Machine-learning estimates, not calculations

ML-estimated HSE06 gives a N_i interstitial beside a Sc atom occupying a Hf site in m-HfO2 a binding energy (positive if they attract) (Sc_Hf(-1) + N_i(+1) → Sc_Hf–N_i(0)) of 0.62 eV.